According to ML-r2SCAN, PtCo on amorphous ZrO2 (remark: a learned potential made the glass) has an unrelaxed work of adhesion of 1.8 J m-2.
According to ML-r2SCAN, the Mg–a-SiO₂ interface (remark: a learned potential made the glass) has an unrelaxed work of adhesion of 1.1 J m-2.
According to ML-r2SCAN, the NbPt–a-HfSiO₄ interface (remark: a learned potential made the glass) has an unrelaxed work of adhesion of 1.7 J m-2.
According to ML-r2SCAN, the In₃Ta–a-HfSiO₄ interface (remark: a learned potential made the glass) has an unrelaxed work of adhesion of 0.3 J m-2.
According to ML-r2SCAN, the CaBa₃–a-HfO₂ interface, with 7 O/nm² at the interface (remark: a learned potential made the glass) has an unrelaxed work of adhesion of 3.0 J m-2.
According to ML-r2SCAN, the W₃Ru–a-Al₂O₃ interface, with 7 O/nm² at the interface (remark: a learned potential made the glass) has an unrelaxed work of adhesion of 1.8 J m-2.
At the ML-r2SCAN level, the crystalline Ni₃TaC₄–a-HfO₂ interface (remark: a learned potential made the glass) shows an unrelaxed work of adhesion of 1.7 J m-2.
At the ML-r2SCAN level, the Ni₃W–a-ZrO₂ interface (remark: a learned potential made the glass) shows an unrelaxed work of adhesion of 2.1 J m-2.
According to ML-r2SCAN, largely disordered LaCa on amorphous Al2O3 with 4.5 O/nm² between them (remark: a learned potential made the glass) has an unrelaxed work of adhesion of 3.1 J m-2.
At the ML-r2SCAN level, the Ru₃Sc–a-ZrO₂ interface (remark: a learned potential made the glass) shows an unrelaxed work of adhesion of 3.6 J m-2.
According to ML-r2SCAN, Tc3W on amorphous Al2O3 (remark: a learned potential made the glass) has an unrelaxed work of adhesion of 2.2 J m-2.
According to ML-r2SCAN, the Rh₃Ag–a-Al₂O₃ interface (remark: a learned potential made the glass) has an unrelaxed work of adhesion of 0.9 J m-2.
At the ML-r2SCAN level, crystalline WCdN2 on amorphous HfSiO4 (remark: a learned potential made the glass) shows an unrelaxed work of adhesion of 1.0 J m-2.
At the ML-r2SCAN level, the SbAl–a-Al₂O₃ interface (remark: a learned potential made the glass) shows an unrelaxed work of adhesion of 1.5 J m-2.
According to ML-r2SCAN, the crystalline Cd–a-ZrO₂ interface (remark: a learned potential made the glass) has an unrelaxed work of adhesion of 0.4 J m-2.
At the ML-r2SCAN level, the crystalline Mo₃ZrN₄–a-ZrO₂ interface, with 4.5 O/nm² at the interface (remark: a learned potential made the glass) shows an unrelaxed work of adhesion of 4.4 J m-2.